Surrogate-model predictions

At the surrogate HSE06 level, indium at an aluminum site next to lanthanum substituting for aluminum in sapphire (Al2O3) shows a complex binding energy with E_F at mid-gap of 0.12 eV.

According to estimated HSE06, the nearest-neighbour pair of a single Al interstitial and one As atom in place of a host La atom in rhombohedral LaAlO3 has a binding energy associated with As_La(-3) + Al_i(+1) → As_La–Al_i(-2) of 4.2 eV.

At the surrogate r2SCAN level, Zr in interstitial configuration with charge +2 in WSe2 (bulk 2H) shows a rate-limiting migration barrier of 1.75 eV.

According to ML-estimated HSE06, a nearest-neighbor pair of an extra, interstitial iron atom and a fluorine atom at an interstitial site in 4H-SiC (remark: shallow levels aren't counted) has a (+1/0) level measured from the valence band maximum of 1.03 eV.